Output of a DFT surrogate for real and hypothetical materials (not first-principles results)

When K2H2Po (#15) is calculated with ML-r2SCAN + SOC, the spin-splitting strength α in the conduction band is 0.0000 eV Å.
When Rb3Al4(PO4)2F9 (#11) is calculated with ML-r2SCAN + SOC, the spin-splitting strength α in the conduction band is 0.0000 eV Å.
When SrCeN2I (P21/m) is calculated with ML-r2SCAN + SOC, the spin-splitting strength α in the conduction band is 0.0000 eV Å.
We ran ML-r2SCAN + SOC on C7H2BrF4NRh (Cc) and found that its spin-splitting strength α in the conduction band is 0.0742 eV Å.
When Na14Ba2O9 (P-3) is calculated with ML-r2SCAN + SOC, the spin-splitting strength α in the conduction band is 0.0000 eV Å.
We ran ML-r2SCAN + SOC on Na6U2Mo4O21 (#2) and found that its spin-splitting strength α in the conduction band is 0.0000 eV Å.
When SrPSe3 (#14) is calculated with ML-r2SCAN + SOC, the spin-splitting strength α in the conduction band is 0.0000 eV Å.
When C13H13BrO4S (#2) is calculated with ML-r2SCAN + SOC, the spin-splitting strength α in the conduction band is 0.0000 eV Å.
We ran ML-r2SCAN + SOC on C21H15NO (#9) and found that its spin-splitting strength α in the conduction band is 0.0170 eV Å.
We ran ML-r2SCAN + SOC on Ca4Zn3CuAs5 (#148) and found that its spin-splitting strength α in the conduction band is 0.0000 eV Å.
When C9H3IOS2 (#2) is calculated with ML-r2SCAN + SOC, the spin-splitting strength α in the conduction band is 0.0000 eV Å.
When C5H5CdIN6O (#14) is calculated with ML-r2SCAN + SOC, the spin-splitting strength α in the conduction band is 0.0000 eV Å.